These calculated values have been blurred a little, so none is exact

m-HfO2, Si on Hf's site next to interstitial Cu; approximate HSE06; reaction energy gain for Si_Hf(0) + Cu_i(+1) → Si_Hf–Cu_i(+1) 0.91 eV